compound & space group & system & method & remark & result \\
\hline
LaH2(110) contact to ZrSe2(0001) & - & - & ML-r²SCAN+rVV10 with HSE06 band edges & this method failed a lab check & Φ_Bn 0.18 eV \\
tetragonal Cs2CaThGe2S10 & P4, #75 & - & ML-r²SCAN and r²SCAN+rVV10 & - & static k value 9.3 \\
tetragonal BiHf7Si7BO32 & P-42m, #111 & - & ML-r²SCAN & - & hole effective mass m_h* 4.1 m0 \\
RhGeS & P21/c & - & ML-r²SCAN & - & static k value 27.9 \\
K0.5Na0.5Ta0.5Nb0.5O3/AgNbO3 on LSAT(001) & - & - & an ML model of a dielectric-dependent hybrid with spin–orbit coupling & this method failed a lab check & valence-band edge of the first layer above that of the second layer -1.14 eV \\
orthorhombic RhIr2 & Immm, #71 & - & ML-r²SCAN & - & shear modulus 213 GPa \\
WSi2(001) contact to CdCN2(01-12) & - & - & ML-r²SCAN+rVV10 with HSE06 band edges & this method failed a lab check & Φ_Bn 1.50 eV \\
V3Rh/GaP(100) Schottky contact & - & - & ML-r²SCAN with HSE06 band edges & this method failed a lab check & Φ_Bn 1.18 eV \\
monoclinic ZnCoF4 & P21/c, #14 & (001)-oriented surface, from the bulk band edges & ML-r²SCAN+U & - & ionization energy 7.17 eV \\
TiAl3(001) contact to Ca2GeO4(010), lattice match 2 & - & - & ML-r²SCAN+rVV10 with HSE06 band edges & this method failed a lab check & Φ_Bn 0.68 eV \\
GaAs0.875Sb0.125–AlAs heterointerface, coherently strained to (001)-oriented InP & - & - & ML-HSE06 with spin–orbit coupling & this method failed a lab check & valence-band edge of the first layer above that of the second layer 0.67 eV \\
trigonal Ca2Ir2Zn3Sn & P-3m1, #164 & - & ML-r²SCAN & - & formation energy per atom -0.43 eV/atom \\
cubic Zn4Ga3B3O13 & P-43n, #218 & - & ML-r²SCANh & without LO-TO splitting & highest optical phonon frequency at Γ 1060 cm-1 \\
monoclinic RaTeS3 & C2/m, #12 & - & ML-r²SCAN & - & estimated E_g 1.65 eV \\
Mo(110)/1L-MoSi2N4 junction & - & - & ML-r²SCAN+rVV10 & - & W_ad (unrelaxed) 0.87 J/m^2 \\
Hf3Si2 & P4/mbm & - & ML-r²SCAN & - & resistivity ρ at 300 K 31.4 μΩ-cm \\